ML-r2SCAN predicts that aluminum containing dissolved rhodium at 750 kelvin has a ΔG_seg at grain boundaries of -0.51 eV.
ML-r2SCAN predicts that H in Ti at 400 K has a ΔG_seg at grain boundaries of 0.00 eV.
ML-r2SCAN gives platinum containing dissolved potassium at 600 kelvin a ΔG_seg at grain boundaries of -1.30 eV.
ML-r2SCAN gives iridium containing dissolved strontium at 500 kelvin a ΔG_seg at grain boundaries of -2.29 eV.
ML-r2SCAN gives H in Ag at 850 K a ΔG_seg at grain boundaries of 0.01 eV.
ML-r2SCAN predicts that molybdenum containing dissolved ruthenium at 600 kelvin has a ΔG_seg at grain boundaries of -0.95 eV.
ML-r2SCAN gives aluminum containing dissolved zinc at 550 kelvin a ΔG_seg at grain boundaries of -0.16 eV.
ML-r2SCAN gives titanium containing dissolved chlorine at 600 kelvin a ΔG_seg at grain boundaries of -0.38 eV.
ML-r2SCAN gives Sb in Au at 450 K a ΔG_seg at grain boundaries of -0.38 eV.
ML-r2SCAN gives Nb dissolved in Co (hcp) at 750 K a ΔG_seg at grain boundaries of -0.48 eV.
ML-r2SCAN predicts that Hg in Ni at 850 K has a ΔG_seg at grain boundaries of -0.78 eV.
ML-r2SCAN gives copper containing dissolved antimony at 550 kelvin a ΔG_seg at grain boundaries of -0.73 eV.
ML-r2SCAN gives Bi dissolved in Co (hcp) at 700 K a ΔG_seg at grain boundaries of -0.95 eV.
ML-r2SCAN gives P in Cu at 650 K a ΔG_seg at grain boundaries of -0.85 eV.
ML-r2SCAN predicts that Rh in Pd at 800 K has a ΔG_seg at grain boundaries of -0.11 eV.
ML-r2SCAN predicts that Be in Cu at 900 K has a ΔG_seg at grain boundaries of -0.39 eV.
ML-r2SCAN gives copper containing dissolved oxygen at 500 kelvin a ΔG_seg at grain boundaries of -0.87 eV.
ML-r2SCAN gives molybdenum containing dissolved bismuth at 700 kelvin a ΔG_seg at grain boundaries of -1.62 eV.
ML-r2SCAN gives silver containing dissolved zirconium at 650 kelvin a ΔG_seg at grain boundaries of -0.14 eV.
ML-r2SCAN predicts that molybdenum containing dissolved arsenic at 850 kelvin has a ΔG_seg at grain boundaries of -1.18 eV.
ML-r2SCAN gives O in Rh at 800 K a ΔG_seg at grain boundaries of -1.13 eV.
ML-r2SCAN predicts that aluminum containing dissolved arsenic at 700 kelvin has a ΔG_seg at grain boundaries of -0.47 eV.
ML-r2SCAN gives ruthenium containing dissolved lanthanum at 800 kelvin a ΔG_seg at grain boundaries of -1.59 eV.
ML-r2SCAN gives copper containing dissolved gold at 500 kelvin a ΔG_seg at grain boundaries of -0.33 eV.
ML-r2SCAN predicts that cobalt containing dissolved molybdenum at 550 kelvin has a ΔG_seg at grain boundaries of -0.28 eV.
ML-r2SCAN gives nickel containing dissolved tantalum at 600 kelvin a ΔG_seg at grain boundaries of -0.51 eV.
ML-r2SCAN gives palladium containing dissolved lithium at 600 kelvin a ΔG_seg at grain boundaries of -0.02 eV.
ML-r2SCAN gives titanium containing dissolved hydrogen at 700 kelvin a ΔG_seg at grain boundaries of 0.01 eV.
ML-r2SCAN gives copper containing dissolved thallium at 750 kelvin a ΔG_seg at grain boundaries of -0.73 eV.
ML-r2SCAN gives gold containing dissolved indium at 600 kelvin a ΔG_seg at grain boundaries of -0.25 eV.
ML-r2SCAN predicts that titanium containing dissolved rhenium at 650 kelvin has a ΔG_seg at grain boundaries of -0.44 eV.
ML-r2SCAN predicts that nickel containing dissolved technetium at 700 kelvin has a ΔG_seg at grain boundaries of -0.22 eV.